Surrogate-model predictions

AgIn5Se8(001)/Si(100) stack; estimated r2SCAN+rVV10; work of separation: 1.12 J/m²
Bi2O3(−101) (bismite structure)/CoAl(110) interface; estimated r2SCAN+rVV10 (remark: this method failed a lab check: a work of adhesion's change between two substrates); work of separation: 1.46 J/m²
YPtSb(100)/SnO2(100) stack; estimated r2SCAN+rVV10; work of separation: 1.76 J/m²
Fm-3m Ag(100) on Im-3m Cr(100); estimated r2SCAN+rVV10; work of separation: 3.12 J/m²